Output of a DFT surrogate (not first-principles results):

manganese palladium fluoride (MnPd$_{2}$F$_{11}$) [Ibam, orthorhombic] by ML-r2SCAN+rVV10 -> D$_{calc}$ 4.35 g/cm^3
rhodium platinum germanide (Rh$_{2}$PtGe) [Cmcm, orthorhombic] by ML-r2SCAN -> D$_{calc}$ 13.7 g/cm^3
CaAl$_{2}$Ga$_{2}$Pb$_{3}$S$_{10}$ [Ima2, orthorhombic] by ML-HSE06 -> D$_{calc}$ 4.57 g/cm^3
manganese iron platinum oxide (Mn$_{4}$Fe$_{5}$Pt$_{6}$O$_{15}$) [Fmmm, orthorhombic] by ML-r2SCAN -> D$_{calc}$ 8.74 g/cm^3
Rb3GaAl2As2Te2Br2 [C2/c] by ML-r2SCAN+rVV10 -> D$_{calc}$ 4.07 g/cm^3
N$_{2}$(SO$_{3}$)$_{2}$(SO$_{4}$) [C2/c, monoclinic] by ML-r2SCAN -> D$_{calc}$ 2.25 g/cm^3
Sc$_{4}$SbSi$_{3}$ [Pmm2, orthorhombic] by ML-r2SCAN -> D$_{calc}$ 4.08 g/cm^3
Ga$_{10}$As$_{13}$Cl$_{3}$ [Pm-3, cubic] by ML-r2SCAN -> D$_{calc}$ 4.88 g/cm^3
Y$_{2}$CuAl$_{2}$ intermetallic [C2/m, monoclinic] by ML-r2SCAN -> D$_{calc}$ 4.52 g/cm^3
Cs$_{7}$NaZr$_{4}$Ti$_{6}$Ge$_{6}$O$_{35}$Te [P1, triclinic] by ML-r2SCAN -> D$_{calc}$ 4.33 g/cm^3
CaAg$_{2}$Zn$_{3}$ intermetallic [P4/mmm, tetragonal] by ML-r2SCAN -> D$_{calc}$ 6.59 g/cm^3
Ba2GaNi4Ir [R-3m] by ML-r2SCAN -> D$_{calc}$ 7.80 g/cm^3